Machine-learning estimates for possibly hypothetical materials (not simulated directly)

When the cubic BN(100)/rhombohedral NaErS₂(10-14) heterojunction, coincidence cell 3 is calculated with ML-r2SCAN+rVV10 with HSE06 band edges (remark: 4f levels left out), the barrier height for holes going from BN to NaErS₂ is 0.3 eV.